A fitted model's guesses for possibly hypothetical materials

Calculations on the (100) surface of CoNi2Ti in Amm2, no. 38 with ML-RPBE yield an O adsorption energy (RPBE) of -1.04 eV.
With ML-RPBE, we obtain for the (0001) surface of BaGa3 in P63/mmc, no. 194 an OH adsorption energy (RPBE) of -1.27 eV.
Calculations on the (11-20) surface of ordered GeSe0.75S0.25 in R3m, no. 160 with ML-RPBE yield a CO adsorption energy (RPBE) of -0.11 eV.
Calculations on the (113) surface of AgLa2Pt3Zn4 in P-4m2, no. 115 with ML-r2SCAN yield a r2SCAN Ead(CO) of -1.20 eV.
With ML-RPBE, we obtain for the (010) surface of SrRuO4 in P2/c a N adsorption energy (RPBE) of 2.30 eV.
Calculations on the (01-12) surface of O6Rh2Sr3 in R-3c, no. 167 with ML-RPBE yield a Cl adsorption energy (RPBE) of -1.52 eV.
Calculations on the (023) surface of Ag5Al4 in Cmcm, no. 63 with ML-RPBE yield a N adsorption energy (RPBE) of -0.28 eV.
With ML-RPBE, we obtain for the (10-10) surface of Au3InSn4 in P63mc, no. 186 a H adsorption energy (RPBE) of 0.27 eV.
Calculations on the (20-3) surface of Dy3Te2Tl in C2/m, no. 12 with ML-RPBE yield a N adsorption energy (RPBE) of -0.88 eV.
With ML-RPBE, we obtain for the (10-13) surface of AuBa6Cu in P-31c, no. 163 a N adsorption energy (RPBE) of -0.89 eV.
Calculations on the (111) surface of Pt3Rh2 in Fdd2, no. 43 with ML-RPBE yield a H adsorption energy (RPBE) of -0.40 eV.
With ML-BEEF-vdW, on RPBE's structures, we obtain for the (221) surface of MgNNi3 in Pm-3m, no. 221 an energy of adsorption Ead of oxygen at the BEEF-vdW level of -0.74 eV.
Calculations on the (110) surface of AcLaMgO4 in P-1, no. 2 with an ML model of the study of adsorption in HSE06+D4 (starting from r2SCAN's structures) yield an adsorption energy ΔE_N calculated with HSE06+D4 of 1.48 eV.
Calculations on the (100) surface of AgAu2P4Pt2 in P4/nmm, no. 129 with ML-RPBE yield a H adsorption energy (RPBE) of -0.34 eV.
With an ML model of the study of adsorption in HSE06+D4 (starting from r2SCAN's structures), we obtain for the (0001) surface of C4Hg2Rh3Sc2 in P-3m1, no. 164 an adsorption energy ΔE_O calculated with HSE06+D4 of 2.36 eV.
Calculations on the (100) surface of Ge3Sc4 in I-43d, no. 220 with ML-RPBE yield an O adsorption energy (RPBE) of -2.82 eV.
With ML-r2SCAN, we obtain for the (111) surface of Au6In2K3Rb3Te6 in Cmmm, no. 65 a r2SCAN Ead(CO) of -0.44 eV.
With an ML model of the study of adsorption in HSE06+D4 (starting from r2SCAN's structures), we obtain for the (010) surface of AlPdSc5Ti6Zn6 in Amm2, no. 38 an adsorption energy ΔE_S calculated with HSE06+D4 of -3.88 eV.
Calculations on the (001) surface of Ba4Ta25O40 in P2/m with ML-RPBE yield a H adsorption energy (RPBE) of -0.64 eV.
With ML-r2SCAN, we obtain for the (011) surface of GeO in C2/m, no. 12 a r²SCAN ΔE_ads(F) of -0.33 eV.
Calculations on the (10-12) surface of NiSnTi in P63mc, no. 186 with an ML model of the study of adsorption in HSE06+D4 (starting from r2SCAN's structures) yield an adsorption energy ΔE_H calculated with HSE06+D4 of -1.18 eV.
Calculations on the (100) surface of FeO6ReSr2 in C2/c, no. 15 with an ML model of the study of adsorption in HSE06 (starting from r2SCAN's structures) yield an E_ads of CO (HSE06) of -1.05 eV.
Calculations on the (10-11) surface of ordered CoSb1.5As1.5 in R-3, no. 148 with ML-RPBE yield a CH3 adsorption energy (RPBE) of 0.66 eV.
Calculations on the (100) surface of AlO4V in I41/amd, no. 141 with ML-RPBE yield an O adsorption energy (RPBE) of 3.33 eV.